Values estimated by a neural network (not simulated directly):

Task: estimate the ML-HSE06 result for Mo on B's site in B3O3N (R-3m) (remark: further charges may be stable).
Answer: transition level above valence band (+1/0) 2.95 eV

Task: estimate the ML-HSE06, on the structure from r²SCAN+U result for PtCuLa$_4$Ni$_2$O$_{10}$ (#8).
Answer: electronic permittivity 5.31

Task: estimate the ML-r²SCAN result for a-SiO$_2$/a-HfO$_2$ (oxide layer: 50% In + 50% V) (remark: a learned potential made the glass; this method failed a lab check; the HfO2 is largely crystalline).
Answer: threshold shift -0.144 V

Task: estimate the ML-r²SCAN+rVV10 with HSE06 band edges result for Pnma Cd2GeAs4(100) on P-3m1 MgBe2N2(0001).
Answer: valence offset (film less substrate) 0.66 eV

Q: What does ML-r²SCAN give for Li2MgBeP2 (I-42d)?
A: The electronic permittivity by r2SCAN is 7.06.

Task: estimate the ML model of the study of a defect (r²SCAN, against HSE06's band edges, with one trapped carrier's self-interaction removed) result for a substitutional boron impurity at the silicon site ($\mathrm{B_{Si}}$) in silicon dioxide (#72) (remark: further charges may be stable).
Answer: defect's formation energy in mid-gap, under the growth that favours it 0.77 eV

Q: What does ML-r²SCAN with HSE06 band edges give for an aluminum vacancy defect ($\mathrm{Vac_{Al}}$) in AlCu$_2$BS$_4$ (#82) (remark: further charges may be stable)?
A: The transition level above valence band (0/-1) is 0.61 eV.

Q: What does ML-r²SCAN give for a (10$\bar{1}$0)-oriented surface of Au$_3$In$_4$Cr$_6$O$_{20}$ (#186)?
A: The surface energy is 1.28 J/m2.

Q: What does ML-r²SCAN give for Ti2Ga on GaSb(001)?
A: The interface energy is 0.73 J/m².

Q: What does ML-r²SCAN give for Dy2TiMn6Sn2O15 (P21)?
A: The bulk modulus is 149 GPa.

Q: What does ML-RPBE give for a (100)-oriented surface of In$_2$Fe$_5$Mn$_5$ (#8)?
A: The adsorption energy of C by RPBE is 1.37 eV.

Task: estimate the ML-r²SCAN result for Ni$_2$SrSb$_2$ (#139).
Answer: plasma frequency 4.53 eV

Q: What does ML-HSE06 give for Bi$_2$NdO$_4$Cl (#123)?
A: The electronic permittivity is 4.93.

Q: What does ML-HSE06 + spin-orbit coupling give for InP0.5625Sb0.4375/In0.25Al0.75As0.1875Sb0.8125 on InP(001) (remark: this method failed a lab check)?
A: The electron barrier from the first layer into the second is 0.58 eV.

Task: estimate the ML-r²SCAN+rVV10 result for SbBO$_3$ (#15).
Answer: formation energy -1.98 eV/atom

Q: What does ML-r²SCAN+rVV10 give for the NbN(100)/single-layer GeS junction?
A: The unrelaxed work of separation is 1.68 J/m².

Task: estimate the ML-r²SCAN+rVV10 result for non-crystalline 45Y$_2$O$_3$·28Sc$_2$O$_3$·27Al$_2$O$_3$ (remark: a learned potential made the glass).
Answer: formation energy -3.67 eV/atom

Q: What does ML-r²SCAN+rVV10 with HSE06 band edges give for the HfSiS/single-layer SnSe junction (remark: this method failed a lab check)?
A: The electron barrier is 1.30 eV.

Task: estimate the ML-r²SCAN result for IrZn$_3$Cr (#198).
Answer: bulk modulus 148 GPa

Task: estimate the ML-HSE06 result for a substitutional fluorine impurity at the oxygen site ($\mathrm{F_{O}}$) in MgSr$_3$O$_4$ (#65) (remark: further charges may be stable).
Answer: transition level above valence band (+1/0) 4.75 eV

Q: What does ML-r²SCAN+U give for Ta$_4$Mn$_2$Zn$_3$O$_{16}$ (#1)?
A: The formation energy is -2.59 eV/atom.

Q: What does ML-r²SCAN+rVV10 give for amorphous Si84Ti16 oxynitride with 10% N (remark: a learned potential made the glass)?
A: The Young's modulus is 79 GPa.

Task: estimate the ML-r²SCAN result for MgFe2GeN4 (Pmn21).
Answer: bulk modulus 172 GPa

Q: What does ML-r²SCAN give for Au in Ru at 550 K?
A: The free energy of segregation to grain boundaries is -0.71 eV.